Output of a DFT surrogate for materials that may not exist.

* monoclinic Ga2Rh3Ni3 (C2/m): ML-DFT-r2SCAN shear modulus 82 GPa
* tetragonal Ga2Cu2Co (I4/mmm), (105)-oriented surface: ML-DFT-r2SCAN surface energy 1.31 J/m²
* monoclinic Ge2BeF6 (Cm): ML-DFT-r2SCAN hole mass 4.6 m_e
* trigonal ZrGaTlBr6 (P-31c): ML-r2SCAN+rVV10 hole mass 1.03 m_e
* triclinic Nb2Al4O11 (P-1), (001)-oriented surface, from the bulk band edges: ML-DFT-HSE06 ionization potential 8.47 eV
* rhombohedral Ni3N4Cu (R-3m): ML-DFT-r2SCAN formation energy 0.19 eV per atom
* cubic Zn24Nb4Sc4Sr7K (P-43m): ML-DFT-r2SCAN predicted band gap 0.00 eV
* junction between InxAl1−xP (x = 0.875) and In0.5Al0.3125Ga0.1875As, pseudomorphic on AlAs0.6875Sb0.3125(001): ML-HSE06 + SOC (remark: this method failed a lab check) hole barrier from the first layer into the second -0.37 eV
* amorphous Sr0.6Sc0.4O1.2 on 4H-SiC: ML-r2SCAN with hybrid band edges (remark: a learned potential made the glass; this method failed a lab check) electron barrier -0.04 eV
* tetragonal RaBaAs4F16 (P-42m), at 300 K: ML-DFT-r2SCAN isotopically pure lattice thermal conductivity 0.59 W/(m K)
* β-W(100)/cubic BaO(100) stack: ML-r2SCAN+rVV10 (remark: this method failed a lab check) work of separation 1.92 J/m²
* monoclinic CuErAg2Br6 (C2): ML-r2SCAN+rVV10 (remark: without LO-TO splitting) highest zone-center phonon frequency 195 cm⁻¹
* trigonal Mg3P6O11 (P-3m1), magnesium vacancy diffusion, ion charge: 2, path: the easiest: ML-HSE06 on a learned potential's paths migration barrier 1.48 eV
* glassy tungsten tin zinc oxide (Sn/(W+Sn+Zn) = 0.21, Zn/(W+Sn+Zn) = 0.17): ML-r2SCAN+rVV10 (remark: a learned potential made the glass) density 5.88 g/cm³
* amorphous Er2Zn2O5 on GaN: ML-r2SCAN with hybrid band edges (remark: a learned potential made the glass; this method failed a lab check; 4f levels left out) electron barrier 0.33 eV
* BiGeLaO6 (P312): ML-DFT-HSE06 predicted band gap 3.50 eV
* glassy silicon strontium hafnium oxide (Sr/(Si+Sr+Hf) = 0.15, Hf/(Si+Sr+Hf) = 0.14): ML-DFT-r2SCAN (remark: a learned potential made the glass) static dielectric constant 6.68
* triclinic Ga2Al6SeS7 (P1): ML-DD-r2SCANH with spin-orbit coupling predicted band gap 3.14 eV
* rhombohedral AmSc3O6 (R-3): ML-DFT-HSE06 electronic permittivity 4.03
* non-crystalline Mo-W (44 at.% W, balance Mo): ML-DFT-r2SCAN (remark: a learned potential made the glass) formation energy 0.38 eV/atom
* non-crystalline Fe-Nb-Ni (37 at.% Nb and 20 at.% Ni, balance Fe): ML-DFT-r2SCAN (remark: a learned potential made the glass) density 8.35 g/cm³
* Pm-3m ThRh3(100) on C2/c SrGeO3(10-1): ML-r2SCAN+rVV10 with HSE06 band edges (remark: this method failed a lab check) electron barrier 0.89 eV
* junction between β-Al0.75In0.5Ga0.75O3 and β-(AlxGa1−x)2O3 (x = 0.625), pseudomorphic on β-AlIn0.25Ga0.75O3(001): an ML model of a dielectric-dependent hybrid + SOC (remark: this method failed a lab check) electron barrier from the first layer into the second 1.10 eV
* cubic Fe (Im-3m), dilute solid solution of magnesium: ML-DFT-r2SCAN heat of solution from its element 1.21 eV
* Mg3Ni3Al2 (P4/mmm), Ni and Al on each other's sites, charge: 0: ML-DFT-r2SCAN energy to exchange two nearby atoms 1.15 eV
* Fe in the Au matrix (T = 600 K): ML-DFT-r2SCAN free energy of segregation to grain boundaries -0.10 eV
* monoclinic CdMg2Te3 (Cc), at 300 K: ML-r2SCAN+rVV10 isotopically pure lattice thermal conductivity 4.7 W/(m K)
* film of tetragonal PrOBr(001) on tetragonal LaOF(101): ML-r2SCAN+rVV10 with HSE06 band edges (remark: 4f levels left out) valence offset (film less substrate) -0.80 eV
* monoclinic RuY2O6 (C2/c), paired Y-on-Ru and Ru-on-Y antisites, charge: 0: ML-DFT-r2SCAN energy to exchange two nearby atoms 2.74 eV
* cubic NbBaO3 (Pm-3m), neutral v_O defect, O-rich: ML-DFT-r2SCAN formation energy 6.89 eV
* CuTa electrode on a-Al2O3: ML-DFT-r2SCAN (remark: a learned potential made the glass; this method failed a lab check) effective work function 3.98 eV
* rhombohedral Ca12Ac3Si4Bi3O32 (R3): ML-DFT-r2SCAN predicted band gap 2.47 eV